# Learned estimates of DFT results for possibly hypothetical materials

Calculations on K2H2SiP4O14 (space group No. 2) with ML-r²SCAN yield an E(VB) − E(VB−1) of 0.01 eV.
Calculations on N22H26O4 (space group No. 2) with ML-r2SCAN+rVV10 yield an E(VB) − E(VB−1) of 0.02 eV.